Estimated by a model fitted to DFT

* TaN(101̄0) (P6̄m2)/tetragonal Mn₂Au(001) junction: ML-predicted r²SCAN+rVV10 separation work 2.7 J/m2
* hexagonal WN(0001)/hexagonal AgCoO₂(0001) junction: ML-predicted r²SCAN+rVV10 (remark: this method failed a lab check: work of separation) separation work 3 J/m2
* rhombohedral Ba₃Nb₂O₈(0001)/tetragonal AcOBr(001) junction: ML-predicted r²SCAN+rVV10 separation work 0.1 J/m2
* orthorhombic Sr₃As₄(010)/rhombohedral Bi₂Te₃(0001) junction: ML-predicted r²SCAN+rVV10 separation work 0.4 J/m2
* P4/mmm CuAu(110) on I4/mmm Gd2BiO2(101): ML-predicted r²SCAN+rVV10 separation work 1.4 J/m2
* CsCl-type TbMg(100)/orthorhombic Ta₃S₂(010) junction: ML-predicted r²SCAN+rVV10 separation work 2.1 J/m2
* rhombohedral Ti₂O₃(112̄0)/hcp Er(0001) junction: ML-predicted r²SCAN+rVV10 separation work 2.8 J/m2
* TiSi₂(001) (Fddd)/rhombohedral RbTbSe₂(101̄4) junction: ML-predicted r²SCAN+rVV10 (remark: this method failed a lab check: work of separation) separation work 0.8 J/m2
* rhombohedral SbI₃(0001)/yellow TlI(001) junction: ML-predicted r²SCAN+rVV10 separation work 0.2 J/m2
* L12 ThRh₃(110)/hexagonal Zr(0001) junction: ML-predicted r²SCAN+rVV10 separation work 5.6 J/m2
* P-62m Pd2Si(0001) on P6/mmm TiB2(0001): ML-predicted r²SCAN+rVV10 separation work 4.7 J/m2
* V-terminated A15-structured V₃Si(111) with an Ag(111) overlayer: ML-predicted r²SCAN+rVV10 (remark: this method has passed no lab check, and failed one on pairs that react) ideal work of separation (W_sep) 2.5 J/m2